Surrogate-model predictions for possibly hypothetical materials (not simulated directly)

At the ML-DFT-r2SCAN level, Li3CuV4O12 (C2) shows a high-frequency dielectric constant of 5.7.

According to ML-r²SCAN and r²SCAN+rVV10, Na3(TeO3)(OH) (P21/m, No. 11) has a high-frequency dielectric constant of 2.8.